Estimated by a model fitted to DFT

crystal & symmetry & system & functional & remark & result \\
\hline
sinoite (Si2N2O) & - & Al on Si's site next to interstitial K & ML-HSE06 & shallow levels aren't counted & energy of the 0/-2 transition above the valence band top 5.98 eV \\
quartz-type GeO2 & - & Fe at a site normally held by Ge with one Al atom in place of a host Ge atom as its nearest neighbour & estimated HSE06 & shallow levels aren't counted & ε(+2/+1) referenced to the valence band edge 0.04 eV \\
litharge-type SnO & - & C at a site normally held by O immediately neighbouring a vacancy left by a missing Sn atom & surrogate HSE06 & shallow levels aren't counted & +4/+3 level relative to the VBM 0.24 eV \\
rock-salt MgO & - & single B atom replacing Mg adjacent to the C-on-Mg substitution & surrogate HSE06 & shallow levels aren't counted & 0/-1 ionization level above the VBM 5.12 eV \\
monoclinic HfO2 & - & complex of Si replacing an O atom and a Li interstitial & ML-estimated HSE06 & shallow levels aren't counted & ε(+7/+5) above the valence band maximum 1.77 eV \\
wurtzite ZnO & - & complex of substitutional N on the O site and a single C atom replacing O at nearest-neighbour separation & ML-estimated HSE06 & shallow levels aren't counted & +1/-1 level, VBM-referenced 1.96 eV \\
2H-WSe2 & P63/mmc & complex of an Al_W substitution and interstitial F & surrogate HSE06 & shallow levels aren't counted & transition level above valence band (0/-1) 0.12 eV \\
α-quartz SiO2 & P3221 & substitutional aluminum on the silicon sublattice paired with nitrogen in place of one oxygen atom & ML-HSE06 & shallow levels aren't counted & energy of the -1/-2 transition above the valence band top 5.37 eV \\
fluorite CeO2 & - & nearest-neighbour configuration of interstitial H and the V_O defect & ML-estimated HSE06 & shallow levels aren't counted & +3/+1 thermodynamic level (from VBM) 2.19 eV \\
wurtzite GaN & - & one Fe atom in an interstitial position immediately neighbouring one Be atom in place of a host Ga atom & ML-estimated HSE06 & shallow levels aren't counted & ε(+2/+1) above the valence band maximum 0.37 eV \\
4H-SiC & - & K_i-Na_i pair & surrogate HSE06 & shallow levels aren't counted & +2/0 level relative to the VBM 3.01 eV \\
HfSiO4 & I41/amd & W substituting for Hf with substitutional B on the Si site as its nearest neighbour & estimated HSE06 & shallow levels aren't counted & position of the -2/-3 level above the VBM 6.59 eV \\